Output of a DFT surrogate for known or invented materials (not calculations):

According to ML-r2SCAN+rVV10, Fr2HgSe2 (francium mercury selenide) (Ibam, no. 72) has a hole effective mass of 2.21 m0.